At the ML-DFT-r2SCAN level, Zn3Zr2Sc in P4/mmm shows a root mean square (RMS) electron velocity on the Fermi surface of 3.1 ×10⁵ m/s.
According to ML-DFT-r2SCAN, Ti3Pt2Sr in C2/m has a root mean square (RMS) electron velocity on the Fermi surface of 2.3 ×10⁵ m/s.
According to ML-DFT-r2SCAN, InZn3Al3Mg8Sb in P4mm has a root mean square (RMS) electron velocity on the Fermi surface of 10 ×10⁵ m/s.
According to ML-DFT-r2SCAN, IrSrGe2 in P2_1/m has a root mean square (RMS) electron velocity on the Fermi surface of 5.5 ×10⁵ m/s.
According to ML-DFT-r2SCAN, In2ZnPd5 in Pbam has a root mean square (RMS) electron velocity on the Fermi surface of 6.7 ×10⁵ m/s.
According to ML-r²SCAN+rVV10, ordered Y3GeTe1.5S0.5 in C2/m has a root mean square (RMS) electron velocity on the Fermi surface of 6.1 ×10⁵ m/s.
According to ML-r²SCAN+U, Ag6Mn2CrSr in Pmn2_1 has a root mean square (RMS) electron velocity on the Fermi surface of 4.7 ×10⁵ m/s.
At the ML-DFT-r2SCAN level, GaCu4Mg5 in P4/mmm shows a root mean square (RMS) electron velocity on the Fermi surface of 11 ×10⁵ m/s.
According to ML-r²SCAN+rVV10, Zn6Ge3Te6P3Os2Au3 in I-4m2 has a root mean square (RMS) electron velocity on the Fermi surface of 3.4 ×10⁵ m/s.
According to ML-DFT-r2SCAN, AgNi5 in Cmmm has a root mean square (RMS) electron velocity on the Fermi surface of 3.8 ×10⁵ m/s.
At the ML-DFT-r2SCAN level, LaFe2SiAu in I4mm shows a root mean square (RMS) electron velocity on the Fermi surface of 2.4 ×10⁵ m/s.
According to ML-DFT-r2SCAN, Al2Ag2CuCa in R3m has a root mean square (RMS) electron velocity on the Fermi surface of 9 ×10⁵ m/s.